Throughout this document, values are a machine-learned model's estimates of what the named functional would produce, not calculations or measurements. Some random noise has been added.

The ML-predicted hybrid DFT (HSE06) number for the trap binding energy (last interstitial only, all species neutral, positive if trapped) of a vacancy whose nearest neighbours include one B in α-Ge with one Au atom in an interstitial position attached is about 4.62 eV.
Turning to a complex of silver incorporated on the aluminum sublattice and chromium at an interstitial site in alpha-Al2O3 (R-3c, #167), the ML-predicted hybrid DFT (HSE06) pair binding energy (energy cost of separating the pair) for neutral pair from neutral constituents amounts to 6.89 eV.
The ML-predicted hybrid DFT (HSE06) number for the association energy for neutral pair from neutral constituents (positive means attraction) of substitutional F on the O site neighboring Mo at an interstitial site in rutile TiO2 (P42/mnm) is -0.3 eV.
Property: relaxed film-substrate work of separation; system: Mo(110) on HfO2(101) (tetragonal zirconia type) with O at 3/4 monolayer coverage trapped beneath the film (remark: this method failed a lab check: a work of adhesion's change between two substrates); ML-predicted r2SCAN+rVV10 value: 1.7 J/m^2.
Question: For the Te_O–Te_O complex in α-quartz GeO2, what is the pairing energy (energy released on pairing) for neutral defects in ML-predicted hybrid DFT (HSE06)? Answer: -0.46 eV.
In the ML-predicted DFT (r2SCAN) description of interstitial Mo at the Hf5Si3/Si(111) interface (remark: an idealized interface), the minimum segregation energy (interface minus semiconductor interior, at the most favourable site) is -3.16 eV.
In ML-predicted DFT (r2SCAN), the dopant segregation energy (best interface site relative to the semiconductor interior, negative if the interface is preferred) associated with substitutional Sb at the interface between Zr3Au and Si(110) (remark: an idealized interface) is -1.1 eV.
In ML-predicted hybrid DFT (HSE06), the binding energy (positive if they attract) (between neutral defects) associated with the complex formed by Cr in an interstitial position and a Mg atom occupying a Si lattice site in 4H-SiC is about 3.62 eV.
With ML-predicted r2SCAN+rVV10, the relaxed film-substrate work of separation for Pt(001) deposited over 2.4e14 N atoms per square centimetre on lithium niobate-type LiNbO3(11-20) (remark: this method failed a lab check: a work of adhesion's change between two substrates) is 0.8 J/m^2.
